Calculated results with some random noise added

approximate HSE06 predicts that the La-Ta pair (La_Hf–Ta_Hf) in monoclinic HfO2 has a pair binding energy (La_Hf′ + Ta_Hf× -> (La_Hf–Ta_Hf)′, positive if bound) of 0.59 eV.